Surrogate-model predictions

Calculations on a Cl atom at an interstitial site beside Fe in place of one Ga atom in β-Ga2O3 with surrogate HSE06 yield a binding energy (Fermi level at the host's own trapped hole's level) of -0.21 eV.